the NiO(100)/MoO3(100) heterojunction was studied in ML-r2SCAN+rVV10 with HSE06 band edges, where its valence band lineup (NiO measured from MoO3) equals 2.04 eV.
Within ML-r2SCAN+rVV10 with HSE06 band edges, the MgO(100)/ZnSb2O6(100) heterojunction is found to have a valence band lineup (MgO measured from ZnSb2O6) of 0.90 eV.
Within ML-r2SCAN+rVV10 with HSE06 band edges, P42/mnm GeO2(110) on I4/mmm Sm2O2Te(103) (remark: 4f levels left out) is found to have a valence band lineup (GeO2 measured from Sm2O2Te) of -3.24 eV.
Within ML-r2SCAN+rVV10 with HSE06 band edges, the AgTcO4(001)/ZnO(10-10) heterojunction is found to have a valence band lineup (AgTcO4 measured from ZnO) of -0.67 eV.
P63/mmc GaSe(0001) on P-421m AgYTe2(100), fit 3 was studied in ML-r2SCAN+rVV10 with HSE06 band edges, where its valence band lineup (GaSe measured from AgYTe2) equals 0.56 eV.
Within ML-r2SCAN+rVV10 with HSE06 band edges, P31c Si3N4(10-10) on I4/mcm KAs3(001) is found to have a valence band lineup (Si3N4 measured from KAs3) of -1.51 eV.
the Ar(111)/Si(100) heterojunction was studied in ML-r2SCAN+rVV10 with HSE06 band edges, where its valence band lineup (Ar measured from Si) equals -5.90 eV.
the K3Sb(10-10)/SrAu2O4(101) heterojunction was studied in ML-r2SCAN+rVV10 with HSE06 band edges, where its valence band lineup (K3Sb measured from SrAu2O4) equals 1.64 eV.
P3121 GeO2(10-10) on I-42d CuPN2(110), fit 4 was studied in ML-r2SCAN+rVV10 with HSE06 band edges, where its valence band lineup (GeO2 measured from CuPN2) equals -2.58 eV.
I4/mmm Bi2O2Se(112) on P63mc ZnO(0001)A, fit 3 was studied in ML-r2SCAN+rVV10 with HSE06 band edges, where its valence band lineup (Bi2O2Se measured from ZnO) equals 1.15 eV.
Within ML-r2SCAN+rVV10 with HSE06 band edges, the LaBO3(101)/Cu3TaS4(100) heterojunction is found to have a valence band lineup (LaBO3 measured from Cu3TaS4) of -1.60 eV.
P-3m1 HfSe2(0001) on R-3 ZnSnF6(11-20) was studied in ML-r2SCAN+rVV10 with HSE06 band edges, where its valence band lineup (HfSe2 measured from ZnSnF6) equals 5.56 eV.
Within ML-r2SCAN+rVV10 with HSE06 band edges, the SrBi2O4(100)/SiC2N4(111) heterojunction is found to have a valence band lineup (SrBi2O4 measured from SiC2N4) of 0.14 eV.
Within ML-r2SCAN+rVV10 with HSE06 band edges, the BaMg2As2(10-11)/YN(100) heterojunction is found to have a valence band lineup (BaMg2As2 measured from YN) of 0.34 eV.
Within ML-r2SCAN+rVV10 with HSE06 band edges, the SrSb2O6(10-12)/WS2(0001) heterojunction is found to have a valence band lineup (SrSb2O6 measured from WS2) of -3.11 eV.
Within ML-r2SCAN+rVV10 with HSE06 band edges, the InNbO4(010)/MnPS3(001) heterojunction is found to have a valence band lineup (InNbO4 measured from MnPS3) of -0.91 eV.
Within ML-r2SCAN+rVV10 with HSE06 band edges, the tetragonal PbTiO3(210)/AlInAs2(112) [zincblende (110)] heterojunction is found to have a valence band lineup (PbTiO3 measured from AlInAs2) of -1.84 eV.
the CuInS2(110)/AlInP2(100) [zincblende (110)] heterojunction was studied in ML-r2SCAN+rVV10 with HSE06 band edges, where its valence band lineup (CuInS2 measured from AlInP2) equals 0.08 eV.
Within ML-r2SCAN+rVV10 with HSE06 band edges, the PbS(100)/LaCuOSe(100) heterojunction is found to have a valence band lineup (PbS measured from LaCuOSe) of 0.13 eV.
the t-ZrO2(100)/SrMoO4(001) heterojunction was studied in ML-r2SCAN+rVV10 with HSE06 band edges, where its valence band lineup (ZrO2 measured from SrMoO4) equals 1.04 eV.
Within ML-r2SCAN+rVV10 with HSE06 band edges, the ScAl3C3(0001)/MgF2(110) heterojunction is found to have a valence band lineup (ScAl3C3 measured from MgF2) of 7.04 eV.
the GdTaO4(001)/CaNb2O4(010) heterojunction was studied in ML-r2SCAN+rVV10 with HSE06 band edges (remark: 4f levels left out), where its valence band lineup (GdTaO4 measured from CaNb2O4) equals -5.15 eV.
Within ML-r2SCAN+rVV10 with HSE06 band edges, the K2PtCl4(001)/CaO2(001) heterojunction is found to have a valence band lineup (K2PtCl4 measured from CaO2) of 1.38 eV.
Within ML-r2SCAN+rVV10 with HSE06 band edges, the MgAl2C2(0001)/Ge(110) heterojunction is found to have a valence band lineup (MgAl2C2 measured from Ge) of -0.67 eV.
the BaO2(110)/Ag3PSe4(010) heterojunction was studied in ML-r2SCAN+rVV10 with HSE06 band edges, where its valence band lineup (BaO2 measured from Ag3PSe4) equals 0.10 eV.
Within ML-r2SCAN+rVV10 with HSE06 band edges, the MgS(100)/BiOF(001) heterojunction is found to have a valence band lineup (MgS measured from BiOF) of 2.37 eV.
Within ML-r2SCAN+rVV10 with HSE06 band edges, the InSe(0001) [P-6m2]/BaTe(100) heterojunction, fit 2 is found to have a valence band lineup (InSe measured from BaTe) of -0.87 eV.
the Sr2ZnN2(001)/ZrSe2(0001) heterojunction was studied in ML-r2SCAN+rVV10 with HSE06 band edges, where its valence band lineup (Sr2ZnN2 measured from ZrSe2) equals 0.26 eV.
the LaNbO4(22-1)/trigonal SiO2(10-10) heterojunction, fit 3 was studied in ML-r2SCAN+rVV10 with HSE06 band edges, where its valence band lineup (LaNbO4 measured from SiO2) equals 1.05 eV.
F-43m BP(110) on P-3m1 Ge2Sb2Te5(0001) was studied in ML-r2SCAN+rVV10 with HSE06 band edges, where its valence band lineup (BP measured from Ge2Sb2Te5) equals -0.71 eV.
Within ML-r2SCAN+rVV10 with HSE06 band edges, the BiO2(100)/rhombohedral LaAlO3(01-12) heterojunction, fit 3 is found to have a valence band lineup (BiO2 measured from LaAlO3) of -0.39 eV.
Within ML-r2SCAN+rVV10 with HSE06 band edges, the CaF2(111)/Mg3NF3(100) heterojunction is found to have a valence band lineup (CaF2 measured from Mg3NF3) of -4.10 eV.